Estimates for ideal, clean interfaces

rutile IrO$_{2}$(110)/tetragonal BaCu$_{2}$O$_{2}$(112) by estimated r²SCAN+rVV10 (remark: this method failed a lab check: work of separation) => W$_{sep}$ 1.86 J/m2
Fm-3m Pd(111) on I4/mmm BaO2(001) by estimated r²SCAN+rVV10 (remark: this method failed a lab check: work of separation) => W$_{sep}$ 0.91 J/m2